Formula	Space group	System	Functional	Remark	Result
K2MgSiTe4	I-42m	-	ML-r2SCAN+rVV10	without LO-TO splitting	highest optical phonon frequency at Γ 353 cm⁻¹
amorphous Be0.6P0.4O1.6 on ML MoS2	-	-	ML-r2SCAN with hybrid band edges	a learned potential made the glass; this method failed a lab check	conduction band offset (CBO, barrier for electrons) 3.41 eV
Ba3Sr9Ca14Mg3	Cm	neutral vacancy on the Sr sublattice (V_Sr), Sr-rich	ML-r²SCAN	-	defect formation enthalpy ΔHf 0.81 eV
Nb3SeBr4Cl3	P3m1	-	ML-r2SCAN+rVV10	-	effective mass of a hole (m*h) 9.6 mₑ
Ta8Zn3GeSi12	P1	-	ML-r²SCAN	-	shear modulus of elasticity 126 GPa
MgV2GaIr	P-1	-	ML-HSE06	-	predicted Eg 0.00 eV
La12Bi3AsO28	C2/m	-	ML-r²SCAN	-	average electron effective mass 1.05 mₑ
HgHf4O9	C2/m	-	ML-r²SCAN	-	effective mass of a hole (m*h) 3.01 mₑ
HfZr2Ga9Ir6Ru6	I-4m2	-	ML-r2SCAN+rVV10	-	shear modulus of elasticity 107 GPa
LaSc5N6	C2/m	(111) slab, from the bulk band edges	ML-r²SCAN	-	E_vac − E_VBM 3.08 eV
Sr8Ti7GeO32	P2_1/c	-	ML-r2SCAN+U	-	effective mass of a hole (m*h) 6.6 mₑ
R-3m MgAl2Se4(0001) on Cm AlGa3N4(010) [wurtzite (11-20)]	-	-	ML-r2SCAN+rVV10 with HSE06 band edges	-	valence band discontinuity ΔEv (positive if higher in MgAl2Se4) 0.81 eV
CdSnH6	R-3	O on the H site (O_H)	ML-r2SCAN with HSE06 band edges	further charges may be stable	acceptor level (0/-1) above Ev 2.35 eV
HfW2O8	P2/c	at 300 K	ML-r²SCAN	-	monoisotopic lattice thermal conductivity 4.0 W/m-K
In0.9375Al0.0625As/GaP on InAs(001)	-	-	ML-HSE06 + SOC	this method failed a lab check	valence band discontinuity ΔEv (positive if higher in In0.9375Al0.0625As) -0.17 eV
PbPdO3	I4/m	(310) slab	an ML model of the study of adsorption in HSE06+D4 (starting from r2SCAN's structures)	-	adsorption energy E_ads of OH calculated using HSE06 with the D4 dispersion correction 0.80 eV
CaTiO3/NaTaO3 heterojunction, coherently strained to (001)-oriented KTa0.5Sb0.5O3	-	-	an ML model of a dielectric-dependent hybrid + SOC	this method failed a lab check	conduction band discontinuity ΔEc (positive if higher in NaTaO3) 0.14 eV
ScTi3Co2	I-42m	-	ML-r²SCAN	-	predicted Eg 0.00 eV
Ta3Se4	C2/m	-	ML-vdW-DF3-opt2	-	formation energy -0.72 eV/atom
crystalline HfMoC2 on amorphous HfSiO4 with 4.5 O/nm² between them	-	-	ML-r²SCAN	a learned potential made the glass; this method failed a lab check	Φm,eff 4.16 eV
Lu2TeO6	P321	-	ML-r2SCANh	-	optical permittivity ε_opt 3.58
YHS2	P-42_1m	-	ML-r²SCAN	-	average electron effective mass 0.68 mₑ
interface between PdSn3 and GaSb(110)	-	-	ML-r2SCAN with HSE06 band edges	this method failed a lab check	electron Schottky barrier 0.46 eV
Cs2TcO3F3	Cmc2_1	-	ML-r2SCAN+rVV10	-	predicted Eg 3.19 eV